Values estimated by a neural network:

compound, symmetry, theory, B0 [GPa]
MgCd8Be23Te32, #111, ML-r²SCAN+rVV10, 54
TiFe2Ge2, #57, ML-r²SCAN, 129
U3Al3Cr5P2O25, #46, ML-r²SCAN+U, 179
GaCuPSe2S2, P21, ML-r²SCAN+rVV10, 31.7
Cs3Rb6AlH10, #2, ML-r²SCAN+rVV10, 11.8
LuTa3O6, #148, ML-r²SCAN, 159
Yb4SiTe12Pb6Se, #2, ML-r²SCAN+rVV10, 36.6
KIr4Al3Sn, #129, ML-r²SCAN+rVV10, 59
CsZn3Ga22Ni12, #55, ML-r²SCAN, 76
Na3Ni2TaO6, #12, ML-r²SCAN+U, 120
Ca7Cu8NiO16, #25, ML-r²SCAN+U+rVV10, 127
Ag2Cu9AuO6, #164, ML-r²SCAN, 97